Within ML-r2SCAN+rVV10, amorphous 46.1ZnO-41.6MgO-12.4Al2O3 (mol%) (remark: a learned potential made the glass) is found to have a formation energy E_f of -2.4 eV atom⁻¹.

Within ML-r2SCAN+rVV10, amorphous 64Al2O3-36P2O5 (mol%) (remark: a learned potential made the glass) is found to have a formation energy E_f of -2.9 eV atom⁻¹.

Within ML-r2SCAN+rVV10, amorphous 95ZrO2-5PbO (mol%) (remark: a learned potential made the glass) is found to have a formation energy E_f of -3.6 eV atom⁻¹.

Within ML-r2SCAN+rVV10, amorphous Si0.85Ca0.15O0.586N0.843 (remark: a learned potential made the glass) is found to have a formation energy E_f of -1.9 eV atom⁻¹.

amorphous Zn55Hf31W14 oxide was studied in ML-r2SCAN+rVV10 (remark: a learned potential made the glass), where its formation energy E_f equals -2.5 eV atom⁻¹.

Within ML-r2SCAN+rVV10, amorphous Zr45Ti24Hf23Ta8 oxide (remark: a learned potential made the glass) is found to have a formation energy E_f of -3.5 eV atom⁻¹.

Within ML-r2SCAN+rVV10, amorphous 42.3ZrO2-34.3HfO2-14.3Ta2O5-9.1SrO (mol%) (remark: a learned potential made the glass) is found to have a formation energy E_f of -3.5 eV atom⁻¹.

Within ML-r2SCAN+rVV10, amorphous C66Si20Ta8N6 (density 2.226 g/cm³) (remark: a learned potential made the glass) is found to have a formation energy E_f of 0.3 eV atom⁻¹.

Within ML-r²SCAN, Fe84W16 glass (remark: a learned potential made the glass) is found to have a formation energy E_f of 0.2 eV atom⁻¹.

Within ML-r²SCAN, Co68Zr24Mo8 glass (remark: a learned potential made the glass) is found to have a formation energy E_f of 0.0 eV atom⁻¹.

Cu38Mo54P8 glass was studied in ML-r²SCAN (remark: a learned potential made the glass), where its formation energy E_f equals 0.2 eV atom⁻¹.

Within ML-r2SCAN+rVV10, amorphous Si44W36Ni14N6 (density 2.042 g/cm³) (remark: a learned potential made the glass) is found to have a formation energy E_f of 0.1 eV atom⁻¹.

Within ML-r2SCAN+rVV10, amorphous 60GeO2-31ZrO2-9SnO2 (mol%) (remark: a learned potential made the glass) is found to have a formation energy E_f of -2.3 eV atom⁻¹.

amorphous 45.7Ta2O5-23.3SiO2-21.7TiO2-9.3Bi2O3 (mol%) was studied in ML-r2SCAN+rVV10 (remark: a learned potential made the glass), where its formation energy E_f equals -2.9 eV atom⁻¹.

Within ML-r²SCAN, amorphous Hf50B29Ni21 (remark: a learned potential made the glass) is found to have a formation energy E_f of -0.4 eV atom⁻¹.

Within ML-r2SCAN+rVV10, amorphous Ge12Te88 (remark: a learned potential made the glass) is found to have a formation energy E_f of 0.1 eV atom⁻¹.

Within ML-r2SCAN+rVV10, amorphous Sn42Bi26Zn25Al7 oxide (remark: a learned potential made the glass) is found to have a formation energy E_f of -1.8 eV atom⁻¹.

amorphous Ta0.5Si0.2B0.15Hf0.15O0.912N0.842 was studied in ML-r2SCAN+rVV10 (remark: a learned potential made the glass), where its formation energy E_f equals -2.1 eV atom⁻¹.

Within ML-r2SCAN+rVV10, amorphous Si0.72Ca0.28O0.607N0.742 (remark: a learned potential made the glass) is found to have a formation energy E_f of -2.0 eV atom⁻¹.

Within ML-r2SCAN+rVV10, amorphous 77.3SiO2-22.7La2O3 (mol%) (remark: a learned potential made the glass) is found to have a formation energy E_f of -3.3 eV atom⁻¹.

Within ML-r2SCAN+rVV10, amorphous Al73Zr22Hf5 oxide (remark: a learned potential made the glass) is found to have a formation energy E_f of -3.4 eV atom⁻¹.

amorphous Si72Ti21Al7 oxide was studied in ML-r2SCAN+rVV10 (remark: a learned potential made the glass), where its formation energy E_f equals -3.0 eV atom⁻¹.

amorphous 63.7SiO2-25B2O3-11.2HfO2 (mol%) was studied in ML-r2SCAN+rVV10 (remark: a learned potential made the glass), where its formation energy E_f equals -2.9 eV atom⁻¹.

amorphous B52Ca13N26O9 (density 2.647 g/cm³) was studied in ML-r2SCAN+rVV10 (remark: a learned potential made the glass), where its formation energy E_f equals -1.0 eV atom⁻¹.